Rough figures, taken from calculations and perturbed at random.

The approximate dielectric-dependent hybrid + SOC prediction for the CBO (LaScO3 relative to Ba0.5Pb0.5Zr0.25Sn0.75O3) of Ba0.5Pb0.5Zr0.25Sn0.75O3/LaScO3 on Ba0.5Pb0.5Zr0.25Sn0.75O3(001) (remark: this method failed a lab check: barrier for electrons) is about 1.9 eV.
In approximate r2SCAN, the interfacial segregation energy relative to bulk GaAs associated with Fe in place of Al or Ga at the interface of AlAs on GaAs(001) (1.56×10¹⁴ per cm²) is about 0.0 eV.
As for Ge interstitial migration in zinc-blende BAs (F-43m, net charge 0), the migration barrier in all three dimensions with approximate r2SCAN comes out at 2.27 eV.
We report the approximate HSE06 complex binding energy (neutral defects, energy released on pairing) for Be substituting for Ga adjacent to Mg substituting for Ga in monoclinic Ga2O3 as 0.6 eV.
We report the approximate r2SCAN with HSE06 band edges n-type Schottky barrier height for YRh deposited on InAlP2(001) (remark: this method failed its lab check) as 0.59 eV.
The approximate HSE06 + SOC result for the VBO (AlAs0.1875Sb0.8125 relative to In0.8125Ga0.1875As) of AlAs0.1875Sb0.8125/In0.8125Ga0.1875As on InAs(001) is 0.38 eV.
The short answer is that the approximate r2SCAN+rVV10 with HSE06 band edges CBO (Na3OCl relative to SrTiO3) for the Na3OCl(100) (Pm-3m)/SrTiO3(100) (Pm-3m) heterointerface is about -0.05 eV.
Method: approximate r2SCAN; property: unrelaxed W_sep; structure: the Pt3Au–ZrO2 interface (remark: a learned potential made the glass); value: about 1.44 J/m².
Checked the approximate r2SCAN complex binding energy (Y_Hf^{-} + V_O^{0} ⇌ (Y_Hf–V_O)^{-}, energy released on pairing) for Y substituting for Hf adjacent to a vacancy on the O sublattice in o-HfO2 (Pca21) and got about 0.18 eV.
Result for F substituting for N adjacent to Sc substituting for Ga in wurtzite GaN (P63mc), approximate r2SCAN level, lowest energy found relative to the nearest-neighbour configuration for defects 4.54 Å apart in charge state +2: about 0.38 eV.
